Surrogate-model predictions

Crystal & Functional & Remark & W_sep [J/m^2] \\
\hline
Ni2B(101) (I4/mcm)/NbP(001) (I4_1md) interface & ML-predicted r2SCAN+rVV10 & - & 4.91 \\
Pm-3m SrZrO3(100) on R-3m KDyS2(10-14) & ML-predicted r2SCAN+rVV10 & - & 1.53 \\
Al(110) (Fm-3m)/BaSnO3(110) (Pm-3m) interface & ML-predicted r2SCAN+rVV10 & this method failed a lab check: work of separation & 2.37 \\
P42/mnm MgF2(101) on R-3 CaSnO3(0001) & ML-predicted r2SCAN+rVV10 & - & 0.7 \\